HfZr3Si2 (space group Cm) was studied in ML-r2SCAN meta-GGA, where its lowest plasmon energy ħω_pl equals 17.7 eV.

Within ML-r2SCAN meta-GGA, tetragonal Ti$_{2}$Cu$_{4}$CaN (space group P4/mmm, #123) is found to have a lowest plasmon energy ħω_pl of 13.0 eV.

Within ML-r2SCAN meta-GGA, rhombohedral Zr$_{2}$AuAl$_{3}$ (space group R$\bar{3}$m, #166) is found to have a lowest plasmon energy ħω_pl of 16.4 eV.

Within ML-r2SCAN meta-GGA, tetragonal RaMg$_{2}$Ti$_{2}$TlPd$_{10}$ (space group P$\bar{4}$m2, #115) is found to have a lowest plasmon energy ħω_pl of 9.2 eV.

Within ML-r2SCAN meta-GGA, BaSi9Sn2Ir3Pt2 (space group Amm2) is found to have a lowest plasmon energy ħω_pl of 17.9 eV.

Within ML-r2SCAN meta-GGA, orthorhombic Ca$_{7}$Ga$_{3}$OsN$_{4}$ (space group Pbcn, #60) is found to have a lowest plasmon energy ħω_pl of 11.6 eV.

Within ML-r2SCAN meta-GGA, tetragonal Co$_{9}$Ni$_{16}$As$_{16}$Ru$_{3}$ (space group P$\bar{4}$m2, #115) is found to have a lowest plasmon energy ħω_pl of 20.5 eV.

Within ML-r2SCAN meta-GGA, tetragonal Ba$_{2}$Pt$_{4}$YMg$_{3}$ (space group P$\bar{4}$m2, #115) is found to have a lowest plasmon energy ħω_pl of 9.9 eV.

monoclinic RaCaMg$_{6}$Sc$_{2}$Rh$_{4}$ (space group C2/c, #15) was studied in ML-r2SCAN meta-GGA, where its lowest plasmon energy ħω_pl equals 10.3 eV.

Within ML-r2SCAN meta-GGA, cubic Mg$_{2}$Hf$_{6}$CN$_{7}$ (space group Fm$\bar{3}$m, #225) is found to have a lowest plasmon energy ħω_pl of 2.6 eV.

Within ML-r2SCAN meta-GGA, monoclinic Ca$_{3}$Ni$_{2}$As$_{4}$ (space group P2/m, #10) is found to have a lowest plasmon energy ħω_pl of 15.5 eV.

monoclinic LaAg$_{3}$In$_{2}$ (space group C2/m, #12) was studied in ML-r2SCAN meta-GGA, where its lowest plasmon energy ħω_pl equals 10.5 eV.